Machine-learning estimates, not calculations

compound & space group & case & functional & result \\
\hline
4H-SiC & P63mc & K on C's site next to Ni on C's site & ML-predicted DFT-HSE06 & E$_b$ for E$_F$ = E$_v$ + E$_g$/2 (positive means attraction) 2.08 eV \\
wurtzite GaN & P63mc & Hf on Ga's site next to N on Ga's site & surrogate DFT-HSE06 & E$_b$ for (Hf$_{Ga}$–N$_{Ga}$)$^{3+}$ formed from Hf$_{Ga}^{+}$ + N$_{Ga}^{2+}$ (positive means attraction) -0.57 eV \\
o-hafnium(IV) oxide & Pca2$_1$ & Na$_{i}$-N$_{O}$ & ML-DFT-HSE06 & E$_b$ for E$_F$ = E$_v$ + E$_g$/2 (positive means attraction) 0.32 eV \\
θ-aluminum(III) oxide & - & Ni$_{i}$-In$_{Al}$ & ML-estimated DFT-HSE06 & E$_b$ for (In$_{Al}$–Ni$_{i}$)$^{2+}$ formed from In$_{Al}^{0}$ + Ni$_{i}^{2+}$ (positive means attraction) 0.06 eV \\
c-elemental silicon & - & Cr$_{i}$-Co$_{i}$ & surrogate DFT-HSE06 & E$_b$ for p-type limit, E$_F$ = E$_v$ (positive means attraction) -0.09 eV \\
monoclinic zirconium(IV) oxide & - & Li$_{i}$-Mn$_{Zr}$ & surrogate DFT-HSE06 & E$_b$ for E$_F$ = E$_v$ + E$_g$/2 (positive means attraction) 0.69 eV \\
wurtzite aluminium nitride & - & Sr$_{Al}$-S$_{N}$ & estimated DFT-HSE06 & E$_b$ for p-type limit, E$_F$ = E$_v$ (positive means attraction) -0.19 eV \\
alpha-quartz germanium(IV) oxide & P3$_1$21 & defect pair of an interstitial vanadium atom and a substitutional hafnium impurity at the germanium site & ML-DFT-HSE06 & E$_b$ for Fermi level at the host's own trapped hole's level (positive means attraction) 0.1 eV \\
zinc blende gallium monoarsenide & - & W$_{Ga}$-Cu$_{Ga}$ & ML-predicted DFT-HSE06 & E$_b$ for (Cu$_{Ga}$–W$_{Ga}$)$^{+}$ formed from Cu$_{Ga}^{-}$ + W$_{Ga}^{2+}$ (positive means attraction) 1.22 eV \\